Estimated by a model fitted to DFT

Compound	Theory	Ideal work of separation (W$_{sep}$) [J/m²]
MoP(10-11) deposited on TiH$_2$(112)	ML-r2SCAN+rVV10	3.06